Neural-network predictions for real and hypothetical materials

At the ML model of the study of adsorption in HSE06+D4 (starting from r²SCAN's structures) level, a (11-20)-oriented Zn9Au4Ag2 surface in P-3m1, no. 164 shows an E_ads of CO (HSE06+D4) of -0.51 eV.
According to ML-DFT (r2SCAN), the (100) surface of LaPtGaSi in Cmcm has a CO adsorption energy (r2SCAN) of -1.39 eV.
According to an ML model of the study of adsorption in HSE06+D4 (starting from r²SCAN's structures), a (103)-oriented Zr2LaO2 surface in I4/mmm, no. 139 has an adsorption energy ΔE_H calculated with HSE06+D4 of -1.14 eV.
According to an ML model of the study of adsorption in HSE06+D4 (starting from r²SCAN's structures), a (100)-oriented ZrTi2Ge3Ir3 surface in Cm, no. 8 has an adsorption energy ΔE_O calculated with HSE06+D4 of -1.63 eV.
According to ML-RPBE, a (11-24)-oriented ReWCN surface in P6_3/mmc, no. 194 has a RPBE adsorption energy of CO of -2.00 eV.
According to an ML model of the study of adsorption in HSE06 (starting from r²SCAN's structures), the (310) surface of CdNpCl6 in C2/m has an Ead of N using HSE06 of 2.59 eV.
At the ML-RPBE level, a (100)-oriented NiFe7N2 surface in P4/mmm, no. 123 shows an Ead of H using RPBE of -0.46 eV.
At the ML model of the study of adsorption in HSE06 (starting from r²SCAN+rVV10's structures) level, a (103)-oriented AuPd3 surface in I4/mmm, no. 139 shows an Ead of S using HSE06 of -1.67 eV.
According to an ML model of the study of adsorption in HSE06 (starting from r²SCAN+rVV10's structures), a (001)-oriented PbCdAg2Se2S2 surface in C2, no. 5 has an Ead of S using HSE06 of 0.86 eV.
At the ML model of the study of adsorption in HSE06 (starting from r²SCAN's structures) level, a (100)-oriented Pd5AgS8 surface in F-43m, no. 216 shows an Ead of H using HSE06 of -0.37 eV.
According to ML-BEEF-vdW, on RPBE's structures, the (11-20) surface of Zr3AgC2 in P63/mmc has a BEEF-vdW adsorption energy of CO of -2.37 eV.
According to ML-DFT (r2SCAN), a (10-11)-oriented Ca7B2 surface in R-3, no. 148 has an adsorption energy E_ads of S at the r2SCAN level of -3.44 eV.
At the ML model of the study of adsorption in HSE06+D4 (starting from r²SCAN's structures) level, a (110)-oriented TcLi2O3 surface in C2/c, no. 15 shows an E_ads of CO (HSE06+D4) of -1.23 eV.
At the ML-RPBE level, the (1-20) surface of Re4Fe3Os in P1 shows an Ead of N using RPBE of -1.32 eV.
At the ML-RPBE level, a (111)-oriented V4ScSi3 surface in Pn-3m, no. 224 shows a RPBE adsorption energy of COOH of -2.08 eV.
At the ML model of the study of adsorption in HSE06+D4 (starting from r²SCAN+rVV10's structures) level, a (010)-oriented ZrK2Rb2Po4 surface in Pmmn, no. 59 shows an adsorption energy ΔE_S calculated with HSE06+D4 of -0.03 eV.
According to an ML model of the study of adsorption in HSE06+D4 (starting from r²SCAN's structures), a (11-20)-oriented Co2Zn3O6 surface in R-3c, no. 167 has an adsorption energy ΔE_H calculated with HSE06+D4 of -1.72 eV.
At the ML-RPBE level, a (10-11)-oriented Au7Pb2InMn surface in P3m1, no. 156 shows a RPBE adsorption energy of CO of -0.29 eV.
At the ML-RPBE level, a (116)-oriented In8Co8AgNi7Mg8 surface in I-4m2, no. 119 shows an Ead of N using RPBE of -0.68 eV.
At the ML model of the study of adsorption in HSE06+D4 (starting from r²SCAN's structures) level, the (101) surface of TiIr12 in I4/mmm shows an adsorption energy ΔE_H calculated with HSE06+D4 of -0.87 eV.
According to ML-RPBE, the (100) surface of LiSbTe2 in P4/mmm has a RPBE adsorption energy of COOH of 0.26 eV.
According to an ML model of the study of adsorption in HSE06+D4 (starting from r²SCAN's structures), a (101)-oriented Sc2Fe3 surface in Fdd2, no. 43 has an adsorption energy ΔE_C calculated with HSE06+D4 of 0.90 eV.
According to ML-RPBE, the (100) surface of La2Au2As3 in C2/m has an Ead of N using RPBE of 0.95 eV.
According to an ML model of the study of adsorption in HSE06+D4 (starting from r²SCAN+rVV10's structures), a (011)-oriented AlAgK2As2 surface in Ibam, no. 72 has an adsorption energy ΔE_S calculated with HSE06+D4 of -0.99 eV.